Surrogate-model predictions

At the estimated HSE06 level, Lu on Hf's site next to Si on Hf's site in polar orthorhombic HfO2 shows a defect-pair binding energy for Lu_Hf(-1) + Si_Hf(+1) → Lu_Hf–Si_Hf(0) of 0.39 eV.
According to surrogate HSE06, Mg on Si's site next to interstitial F in 4H-SiC has a E_B (neutral) of 3.21 eV.